Estimates, from a fitted model

InAs₀.₀₁P₀.₉₉ is characterized by an ML-estimated E_g of 1.37 electron-volts.